Surrogate-model predictions

[ML-estimated r2SCAN+rVV10] YAg(111) (Pm-3m) on LiTl(110) (Pm-3m): work of separation = 1.63 J/m²
[ML-estimated r2SCAN+rVV10] V3S(110) (I-42m) on Ti8Se3(20-1) (C2/m): work of separation = 3.8 J/m²
[ML-estimated r2SCAN+rVV10] Pd4S(100) (P-421c) on TaS2(0001) (P63/mmc): work of separation = 1.6 J/m²
[ML-estimated r2SCAN+rVV10] Pt3Sn(111) on Sr-ended SrZrO3(010) (orthorhombic perovskite structure) (remark: this method failed a lab check: a work of adhesion's change between two substrates): work of separation = 1.15 J/m²
[ML-estimated r2SCAN+rVV10] LaNi2(111) (Fd-3m) on RbLaSe2(0001) (R-3m) (remark: this method failed a lab check: work of separation): work of separation = 0.46 J/m²
[ML-estimated r2SCAN+rVV10] LuMg(100) (Pm-3m) on RuP2(101) (Pnnm) (remark: this method failed a lab check: work of separation): work of separation = 3.79 J/m²
[ML-estimated r2SCAN+rVV10] W5Si3(100) (I4/mcm) on Po(100) (Pm-3m): work of separation = 1.61 J/m²
[ML-estimated r2SCAN+rVV10] KMgF3(100) (Pm-3m) on Pr2O2S(01-11) (P-3m1): work of separation = 0.86 J/m²
[ML-estimated r2SCAN+rVV10] CoAl(110) on TaC(001) (rock salt structure) (remark: this method has passed no lab check, and failed one on pairs that react): work of separation = 2.84 J/m²
[ML-estimated r2SCAN+rVV10] Re(0001) deposited on Ti-terminated Ti2SC(0001) (211 MAX type) (remark: this method has passed no lab check, and failed one on pairs that react): work of separation = 5.09 J/m²
[ML-estimated r2SCAN+rVV10] Pm-3m HoRh(110) on I4/mcm Zr2Si(211): work of separation = 3.04 J/m²
[ML-estimated r2SCAN+rVV10] PtSi(100) (Pnma) on Ti3InN(100) (Pm-3m): work of separation = 3.36 J/m²